These calculated values have been blurred a little, so none is exact

Within approximate HSE06 hybrid DFT, Y replacing Hf adjacent to Ti replacing Hf in ferroelectric orthorhombic hafnium oxide (remark: the host may rearrange around Ti_Hf–Y_Hf(+1)) is found to have a (+1/0) charge transition level above the VBM of 0.34 eV.